amorphous Ta$_{2}$O$_{5}$-Al$_{2}$O$_{3}$-HfO$_{2}$ (molar ratio 81.1:7.5:11.3) by ML-r²SCAN (remark: a learned potential made the glass) => total dielectric constant (electronic + ionic) 17
YAgS$_{3}$ in Pnma by ML-r²SCAN => m$_{e}$* 0.6 m_0